ML-r2SCAN with HSE06 band edges gives interstitial C in B4SiC4 (P63mc) (in the growth that favours it most) (remark: further charges may be stable) a formation energy with Fermi level in mid gap of 5.3 eV.
ML-r2SCAN+rVV10 with HSE06 band edges predicts that Mg replacing In in orthorhombic GaInS2 (Pmn21, #31) (in the growth that favours it most) (remark: further charges may be stable) has a formation energy with Fermi level in mid gap of 0.9 eV.